Approximate values from a learned model for possibly hypothetical materials (not simulated directly).

## orthorhombic Zn₂InCoSi₂Ni₂ (Pbam, orthorhombic)
ML-r2SCAN results
crystal density: 7.40 g/cc

## monoclinic La₄CRh₂ (C2/m, monoclinic)
ML-r2SCAN results
Im ε_inter at ħω = 3 eV: 14.9

## BaZrPd2 (P21/m)
ML-r2SCAN results
unscreened intraband plasma energy: 3.13 eV

## tetragonal K₄U₃MoO₁₂ (I4/mmm, tetragonal)
ML-r2SCAN+U results
hole eff. mass (ab plane): 6.2 m₀

## orthorhombic Co₂HfSnO₆ (Pna2₁, orthorhombic)
ML-r2SCAN+U results
VB1–VB2 splitting in the spin channel of the VBM: 0.001 eV

## rhombohedral CaTi₆ZnPtC₅ (R-3m, rhombohedral)
ML-r2SCAN+rVV10 results
small-sphere absorption in water over the 400–700 nm range: 15.2 μm²/μm³

## monoclinic Cu₂NiTeO₄ (P2/m, monoclinic)
ML-r2SCAN+U results
J_s: 0.004 T

## orthorhombic Ti₂CoRh (Fmmm, orthorhombic)
ML-r2SCAN results
small-sphere absorption in water over the 700–1350 nm range: 5.61 μm²/μm³